These calculated values have been blurred a little, so none is exact

Task: estimate the approximate HSE result for a vacancy on the O sublattice complexed with a vacancy on the Hf sublattice (V_{O}–V_{Hf}) in HfO2 (Pca21) (remark: v_Hf(-4) may not be converged; v_Hf can rearrange into a lower defect).
Answer: binding energy (positive if they attract) (v_Hf(-4) + v_O(+2) → v_Hf–v_O(-2)) 3.42 eV